SrTiO₃/NaNbO₃ (substrate: PbZr₀.₅Sn₀.₅O₃(001)) | an ML model of a dielectric-dependent hybrid with spin–orbit coupling (remark: this method failed a lab check) | VBO (SrTiO₃ relative to NaNbO₃) 0.18 eV
Sr₀.₅Pb₀.₅SnO₃/La₀.₅Bi₀.₅ScO₃ (substrate: BaSn₀.₅Ti₀.₅O₃(001)) | an ML model of a dielectric-dependent hybrid with spin–orbit coupling (remark: this method failed a lab check) | VBO (Sr₀.₅Pb₀.₅SnO₃ relative to La₀.₅Bi₀.₅ScO₃) -0.32 eV
Sr₀.₅Pb₀.₅Hf₀.₇₅Sn₀.₂₅O₃/CaZr₀.₇₅Ti₀.₂₅O₃ (substrate: YScO₃(001)) | an ML model of a dielectric-dependent hybrid with spin–orbit coupling (remark: this method failed a lab check) | VBO (Sr₀.₅Pb₀.₅Hf₀.₇₅Sn₀.₂₅O₃ relative to CaZr₀.₇₅Ti₀.₂₅O₃) 1.05 eV
Ba0.5Ca0.5HfO3/Ca0.5Pb0.5HfO3 on BaHf0.5Sn0.5O3(001) | an ML model of a dielectric-dependent hybrid with spin–orbit coupling (remark: this method failed a lab check) | VBO (Ba₀.₅Ca₀.₅HfO₃ relative to Ca₀.₅Pb₀.₅HfO₃) -1.32 eV
Ba₀.₅Pb₀.₅HfO₃/YInO₃ (substrate: Ba₀.₅Ca₀.₅HfO₃(001)) | an ML model of a dielectric-dependent hybrid with spin–orbit coupling (remark: this method failed a lab check) | VBO (Ba₀.₅Pb₀.₅HfO₃ relative to YInO₃) 0.30 eV
La₀.₅Y₀.₅Sc₀.₇₅Lu₀.₂₅O₃/LaScO₃ (substrate: PbSnO₃(001)) | an ML model of a dielectric-dependent hybrid with spin–orbit coupling (remark: this method failed a lab check) | VBO (La₀.₅Y₀.₅Sc₀.₇₅Lu₀.₂₅O₃ relative to LaScO₃) 0.16 eV
AgTaO₃/SrSn₀.₇₅Ti₀.₂₅O₃ (substrate: PbSnO₃(001)) | an ML model of a dielectric-dependent hybrid with spin–orbit coupling (remark: this method failed a lab check) | VBO (AgTaO₃ relative to SrSn₀.₇₅Ti₀.₂₅O₃) 0.91 eV
β-Al₀.₇₅Ga₁.₂₅O₃/β-Al₀.₇₅In₀.₂₅ScO₃ (substrate: β-Al₁.₂₅Ga₀.₇₅O₃(001)) | an ML model of a dielectric-dependent hybrid with spin–orbit coupling (remark: this method failed a lab check) | VBO (β-Al₀.₇₅Ga₁.₂₅O₃ relative to β-Al₀.₇₅In₀.₂₅ScO₃) -0.02 eV
AgNbO₃/SrZrO₃ (substrate: NdScO₃(001)) | an ML model of a dielectric-dependent hybrid with spin–orbit coupling (remark: this method failed a lab check) | VBO (AgNbO₃ relative to SrZrO₃) 1.29 eV
K₀.₅Na₀.₅NbO₃/Sr₀.₅Pb₀.₅SnO₃ (substrate: Ba₀.₅Sr₀.₅Hf₀.₇₅Ti₀.₂₅O₃(001)) | an ML model of a dielectric-dependent hybrid with spin–orbit coupling (remark: this method failed a lab check) | VBO (K₀.₅Na₀.₅NbO₃ relative to Sr₀.₅Pb₀.₅SnO₃) -0.19 eV
PbHf0.25Ge0.75O3/CaZrO3 on LaInO3(001) | an ML model of a dielectric-dependent hybrid with spin–orbit coupling (remark: this method failed a lab check) | VBO (PbHf₀.₂₅Ge₀.₇₅O₃ relative to CaZrO₃) 1.07 eV
SrSn0.25Ti0.75O3/La0.5Bi0.5InO3 on BaHf0.25Ge0.75O3(001) | an ML model of a dielectric-dependent hybrid with spin–orbit coupling (remark: this method failed a lab check) | VBO (SrSn₀.₂₅Ti₀.₇₅O₃ relative to La₀.₅Bi₀.₅InO₃) -0.77 eV
NaNbO₃/Ba₀.₅Sr₀.₅Sn₀.₇₅Ge₀.₂₅O₃ (substrate: SrSn₀.₂₅Ti₀.₇₅O₃(001)) | an ML model of a dielectric-dependent hybrid with spin–orbit coupling (remark: this method failed a lab check) | VBO (NaNbO₃ relative to Ba₀.₅Sr₀.₅Sn₀.₇₅Ge₀.₂₅O₃) 0.29 eV
β-AlIn₀.₅Ga₀.₅O₃/β-Al₁.₅Ga₀.₅O₃ (substrate: β-Al₀.₅Ga₁.₅O₃(001)) | an ML model of a dielectric-dependent hybrid with spin–orbit coupling (remark: this method failed a lab check) | VBO (β-AlIn₀.₅Ga₀.₅O₃ relative to β-Al₁.₅Ga₀.₅O₃) 0.44 eV
β-Al0.25In0.5Ga1.25O3/β-Ga2O3 on β-Al0.75Ga1.25O3(001) | an ML model of a dielectric-dependent hybrid with spin–orbit coupling (remark: this method failed a lab check) | VBO (β-Al₀.₂₅In₀.₅Ga₁.₂₅O₃ relative to β-Ga₂O₃) 0.26 eV
BaSn0.75Ge0.25O3/LaScO3 on SrZrO3(001) | an ML model of a dielectric-dependent hybrid with spin–orbit coupling (remark: this method failed a lab check) | VBO (BaSn₀.₇₅Ge₀.₂₅O₃ relative to LaScO₃) -0.28 eV
PbZr₀.₂₅Ti₀.₇₅O₃/SrZr₀.₂₅Ti₀.₇₅O₃ (substrate: LaInO₃(001)) | an ML model of a dielectric-dependent hybrid with spin–orbit coupling (remark: this method failed a lab check) | VBO (PbZr₀.₂₅Ti₀.₇₅O₃ relative to SrZr₀.₂₅Ti₀.₇₅O₃) 0.73 eV
BaSnO3/Sr0.5Ca0.5HfO3 on CaZr0.25Hf0.75O3(001) | an ML model of a dielectric-dependent hybrid with spin–orbit coupling (remark: this method failed a lab check) | VBO (BaSnO₃ relative to Sr₀.₅Ca₀.₅HfO₃) -0.24 eV
β-Sc₀.₂₅In₀.₂₅Lu₁.₅O₃/β-AlScO₃ (substrate: β-Ga₂O₃(2̄01)) | an ML model of a dielectric-dependent hybrid with spin–orbit coupling (remark: this method failed a lab check) | VBO (β-Sc₀.₂₅In₀.₂₅Lu₁.₅O₃ relative to β-AlScO₃) 0.95 eV
Sr₀.₅Pb₀.₅Hf₀.₇₅Ge₀.₂₅O₃/NaSbO₃ (substrate: NdGaO₃(001)) | an ML model of a dielectric-dependent hybrid with spin–orbit coupling (remark: this method failed a lab check) | VBO (Sr₀.₅Pb₀.₅Hf₀.₇₅Ge₀.₂₅O₃ relative to NaSbO₃) 1.83 eV
LaAl₀.₅Y₀.₅O₃/BaHf₀.₂₅Ti₀.₇₅O₃ (substrate: Sr₀.₅Pb₀.₅TiO₃(001)) | an ML model of a dielectric-dependent hybrid with spin–orbit coupling (remark: this method failed a lab check) | VBO (LaAl₀.₅Y₀.₅O₃ relative to BaHf₀.₂₅Ti₀.₇₅O₃) -0.07 eV
BiAl₀.₅Sc₀.₅O₃/KNbO₃ (substrate: LaScO₃(001)) | an ML model of a dielectric-dependent hybrid with spin–orbit coupling (remark: this method failed a lab check) | VBO (BiAl₀.₅Sc₀.₅O₃ relative to KNbO₃) 0.30 eV
KTaO3/SrZrO3 on LaInO3(001) | an ML model of a dielectric-dependent hybrid with spin–orbit coupling (remark: this method failed a lab check) | VBO (KTaO₃ relative to SrZrO₃) 0.49 eV
Ba₀.₅Sr₀.₅Zr₀.₇₅Ti₀.₂₅O₃/PbZr₀.₅Sn₀.₅O₃ (substrate: KNbO₃(001)) | an ML model of a dielectric-dependent hybrid with spin–orbit coupling (remark: this method failed a lab check) | VBO (Ba₀.₅Sr₀.₅Zr₀.₇₅Ti₀.₂₅O₃ relative to PbZr₀.₅Sn₀.₅O₃) -0.88 eV
La0.5Y0.5Al0.25Sc0.75O3/KTa0.75Nb0.25O3 on KTaO3(001) | an ML model of a dielectric-dependent hybrid with spin–orbit coupling (remark: this method failed a lab check) | VBO (La₀.₅Y₀.₅Al₀.₂₅Sc₀.₇₅O₃ relative to KTa₀.₇₅Nb₀.₂₅O₃) 0.00 eV
Ca₀.₅Pb₀.₅HfO₃/Y₀.₅Bi₀.₅Sc₀.₇₅Lu₀.₂₅O₃ (substrate: LaScO₃(001)) | an ML model of a dielectric-dependent hybrid with spin–orbit coupling (remark: this method failed a lab check) | VBO (Ca₀.₅Pb₀.₅HfO₃ relative to Y₀.₅Bi₀.₅Sc₀.₇₅Lu₀.₂₅O₃) 0.08 eV
LaAl₀.₇₅In₀.₂₅O₃/Ba₀.₅Sr₀.₅TiO₃ (substrate: Sr₀.₅Pb₀.₅Ti₀.₇₅Ge₀.₂₅O₃(001)) | an ML model of a dielectric-dependent hybrid with spin–orbit coupling (remark: this method failed a lab check) | VBO (LaAl₀.₇₅In₀.₂₅O₃ relative to Ba₀.₅Sr₀.₅TiO₃) -0.32 eV
SrSn0.25Ti0.75O3/SrSnO3 on SrTiO3(001) | an ML model of a dielectric-dependent hybrid with spin–orbit coupling (remark: this method failed a lab check) | VBO (SrSn₀.₂₅Ti₀.₇₅O₃ relative to SrSnO₃) 0.75 eV
PbSnO₃/BaHf₀.₂₅Ge₀.₇₅O₃ (substrate: SrTiO₃(001)) | an ML model of a dielectric-dependent hybrid with spin–orbit coupling (remark: this method failed a lab check) | VBO (PbSnO₃ relative to BaHf₀.₂₅Ge₀.₇₅O₃) 0.68 eV
NaTaO₃/CaZr₀.₇₅Sn₀.₂₅O₃ (substrate: SrTiO₃(001)) | an ML model of a dielectric-dependent hybrid with spin–orbit coupling (remark: this method failed a lab check) | VBO (NaTaO₃ relative to CaZr₀.₇₅Sn₀.₂₅O₃) 0.18 eV
β-In₀.₂₅Ga₁.₇₅O₃/β-Al₁.₂₅In₀.₂₅Ga₀.₅O₃ (substrate: β-Al₁.₂₅In₀.₂₅Ga₀.₅O₃(010)) | an ML model of a dielectric-dependent hybrid with spin–orbit coupling (remark: this method failed a lab check) | VBO (β-In₀.₂₅Ga₁.₇₅O₃ relative to β-Al₁.₂₅In₀.₂₅Ga₀.₅O₃) 0.13 eV
LaInO₃/LaAl₀.₅Sc₀.₅O₃ (substrate: SrTiO₃(001)) | an ML model of a dielectric-dependent hybrid with spin–orbit coupling (remark: this method failed a lab check) | VBO (LaInO₃ relative to LaAl₀.₅Sc₀.₅O₃) 0.36 eV